formula & method & remark & electron barrier [eV] \\
\hline
X$_1$-La$_2$SiO$_5$ (010) with a hexagonal La (0001) overlayer & ML-r2SCAN+rVV10 with HSE06 band edges & this method failed a lab check & 1.39 \\
orthorhombic As$_2$SO$_6$ (001) with a hexagonal Cr$_2$AlC (0001) overlayer & ML-r2SCAN+rVV10 with HSE06 band edges & this method failed a lab check & 3.02 \\
monoclinic Pb$_2$O$_3$ (10-1) with a β′-NbRu (111) overlayer & ML-r2SCAN+rVV10 with HSE06 band edges & this method failed a lab check & 0.22 \\
Cmcm NiB(010) on Ibam SiSe2(010) & ML-r2SCAN+rVV10 with HSE06 band edges & this method failed a lab check & 0.69 \\
rock-salt MgO (100) with an orthorhombic TiSi (210) overlayer & ML-r2SCAN+rVV10 with HSE06 band edges & this method failed a lab check & 3.14 \\
rhombohedral ZnPtF$_6$ (01-12) with a cubic ScAl$_3$ (110) overlayer & ML-r2SCAN+rVV10 with HSE06 band edges & this method failed a lab check & 0.97 \\
rhombohedral FeBO$_3$ (0001) with a body-centered tetragonal In (101) overlayer & ML-r2SCAN+rVV10 with HSE06 band edges & this method failed a lab check & 1.01 \\
rhombohedral Bi$_2$Se$_3$ (0001) with a fcc Pd (111) overlayer & ML-r2SCAN+rVV10 with HSE06 band edges & this method failed a lab check & -0.58 \\
cubic LaAlO$_3$ (110) with a monoclinic HfTe$_3$ (001) overlayer & ML-r2SCAN+rVV10 with HSE06 band edges & this method failed a lab check & 2.53 \\
tetragonal LuPO$_4$ (100) with an orthorhombic Cr$_3$C$_2$ (100) overlayer & ML-r2SCAN+rVV10 with HSE06 band edges & this method failed a lab check & 3.32 \\
cubic CdSe (100) with a cubic CoSi (100) overlayer & ML-r2SCAN+rVV10 with HSE06 band edges & this method failed a lab check & 0.19 \\
P63/mmc La(0001) on Pm-3m K3OI(100) & ML-r2SCAN+rVV10 with HSE06 band edges & this method failed a lab check & -0.16 \\
orthorhombic MoO$_3$ (100) with an orthorhombic Co$_2$Si (100) overlayer & ML-r2SCAN+rVV10 with HSE06 band edges & this method failed a lab check & 0.24 \\
Pnma PdSi(101) on Fm-3m GeTe(100) & ML-r2SCAN+rVV10 with HSE06 band edges & this method failed a lab check & 0.39 \\
tetragonal SnO$_2$ (101) with a cubic Fe (100) overlayer & ML-r2SCAN+rVV10 with HSE06 band edges & this method failed a lab check & -0.10 \\
cubic AlSb (110) with a tetragonal ZrS (001) overlayer & ML-r2SCAN+rVV10 with HSE06 band edges & this method failed a lab check & 0.99 \\